Estimates, from a fitted model

Table. ML-estimated band gap [eV].
BaCdSe2 = 2.3
CrCsO2 = 2.6
HgTa2O6 = 3.5
SnS0.07Se0.93 = 0.9
CdAg3Te2 = 0.50
Na3WO4F = 5.1
Cu1.66Ag0.3S = 1.6
Cs2AgBiBr1.71I4.29 = 2.0
YAgPdS3 = 1.5
GeO1.94Te0.06 [Cc, no. 9] = 4.0
Gd1.9Eu0.1O2S = 4.5
CsIn3Se5 = 2.2
DyCoBi5O10 = 2.3
RbLiMoO4 (lithium rubidium molybdate) = 4.4
NaLuP2Se6 [P-1] = 2.1
In2Bi3S7I = 1.6
Pr2CrZnO6 = 1.5
Sr2Sb2Te2S3 = 1.2
RbTmF4 = 10.3
Eu5Si2N6 = 1.4
KEuGe0.5Si0.5S4 = 1.7
Rb2CuSi4O10 = 3.5
CdTiSe3 = 0.64
La0.49Y0.51H3 = 2.3